Learned estimates of DFT results for possibly hypothetical materials (not calculations)

| crystal | space group | system | functional | ionization potential [eV] |
|---|---|---|---|---|
| W8Mo2CoGdO27 | P-3m1 | (01-12) surface, from the bulk band edges | ML-hybrid DFT (HSE06) | 5.98 |